Estimates from a network trained on simulations for known or invented materials.

Formula; Symmetry; Case; Functional; Result
Y3Cu4Al7; C2/m; -; ML-r²SCAN; predicted bandgap energy 0.00 eV
Al8SbAs7; F-43m; at 300 K; ML-r2SCAN+rVV10; phonon thermal conductivity of the isotopically pure crystal 62 W/m·K
Sr2NdTaO6; P21/c; -; ML-r²SCAN; electron effective mass m* 0.83 m_0
NbON; P21/c; (11-1) surface, from the bulk band edges; ML-HSE06; E_vac − E_VBM 7.17 eV